# Approximate values from a learned model (not calculations)

ML-DD-RSH-CAM gives a Zr-on-Lu substitution (Zr(Lu)) in lutetium orthovanadate (LuVO₄) (I4₁/amd) (remark: further charges may be stable) a (0/−) CTL above the VBM of 5.61 eV.